Values estimated by a neural network for known or invented materials (not simulated directly):

With ML-HSE06, we obtain for CaZn2LaTe4 (P2/m) a predicted band gap of 0.00 eV.
Calculations on Rb3La2YS6 (C2/m) with ML-HSE06 yield a predicted band gap of 3.44 eV.
With ML-DD-r²SCANH with spin-orbit coupling, we obtain for Mg3TeSe2 (Cmc2_1) a predicted band gap of 4.19 eV.
With ML-HSE06, we obtain for Gd2Zn2Si2Ag4Se4S7 (C2) a predicted band gap of 2.30 eV.
With ML-HSE06, we obtain for ZrSi6(BH4)4F24 (R3) a predicted band gap of 7.05 eV.
Calculations on C16H20N6O8Zn (P-1) with ML-HSE06 yield a predicted band gap of 3.96 eV.
With ML-HSE06, we obtain for AgCu3F7 (P-1) a predicted band gap of 3.40 eV.
Calculations on CsSi3As3 (Ibam) with ML-evGW0 yield a predicted band gap of 2.25 eV.
With ML-HSE06, we obtain for Na2HfF6 (P-31m) a predicted band gap of 9.66 eV.
Calculations on La6P2SbS3 (C2/m) with ML-HSE06 yield a predicted band gap of 0.00 eV.
With ML-HSE06, we obtain for Li6Si2O7 (C2/c) a predicted band gap of 6.82 eV.
With ML-HSE06, we obtain for CH4FMgNa3O7P2 (P2_1/m) a predicted band gap of 6.89 eV.
Calculations on SmRhBr6 (C2) with ML-HSE06 (remark: 4f levels left out) yield a predicted band gap of 2.74 eV.
Calculations on Cs8Ba4Sr3O12 (P-4m2) with ML-HSE06 yield a predicted band gap of 1.49 eV.
Calculations on K3ErMg7Ag7Bi7Cl48 (P-1) with ML-HSE06 (remark: 4f levels left out) yield a predicted band gap of 3.96 eV.
Calculations on Pb15PtO48 (P1) with ML-HSE06 yield a predicted band gap of 1.20 eV.
Calculations on CaSm2Ga2O7 (Cc) with ML-G0W0 with spin-orbit coupling (remark: 4f levels left out) yield a predicted band gap of 5.89 eV.
Calculations on SbAsOSeS (P21/c) with ML-HSE06+D3 yield a predicted band gap of 2.29 eV.
With ML-HSE06, we obtain for Ca3Hg2I3Br7 (Cm) a predicted band gap of 2.91 eV.
With ML-GW (G0W0@r²SCAN), we obtain for CsNa3Ti2F12 (P312) a predicted band gap of 9.83 eV.
With ML-HSE06, we obtain for Gd2HfO5 (Cmcm) a predicted band gap of 5.51 eV.
Calculations on Nd11Bi4InS24 (P-1) with ML-HSE06 (remark: 4f levels left out) yield a predicted band gap of 2.32 eV.
With ML-HSE06, we obtain for K2RbOF (Cmcm) a predicted band gap of 2.61 eV.
Calculations on Mg2V3In2Cu9O20 (Pmmm) with ML-HSE06 yield a predicted band gap of 1.47 eV.
Calculations on K3NaMnFeF10 (R3m) with ML-HSE06 yield a predicted band gap of 3.40 eV.
With ML-HSE06, we obtain for Ca2ScGaS5 (Cmc2_1) a predicted band gap of 2.85 eV.
Calculations on Ba2MgAl7 (C222) with ML-HSE06 yield a predicted band gap of 0.00 eV.
Calculations on CsAl3P6O20 (Aea2) with ML-HSE06 with spin-orbit coupling yield a predicted band gap of 7.47 eV.
With ML-HSE06, we obtain for Zn4BiAsTe4 (C222_1) a predicted band gap of 1.17 eV.
Calculations on Rb7SrBi2B15O30 (R32) with ML-HSE06 yield a predicted band gap of 4.99 eV.
With ML-HSE06, we obtain for Rb2InHCl6 (Cm) a predicted band gap of 4.71 eV.
Calculations on BaZnLaAlO5 (P4/nmm) with ML-HSE06 yield a predicted band gap of 3.72 eV.